Estimated by a model fitted to DFT

Vacancy-mediated Pt_N (V_N partner) in ZrN (rock-salt) was studied in ML-estimated r2SCAN, where its migration enthalpy equals 3.78 eV.
As_O + V_O complex in the +1 charge state in HfSiO4 (zircon-type) was studied in surrogate r2SCAN, where its diffusion barrier equals 2.85 eV.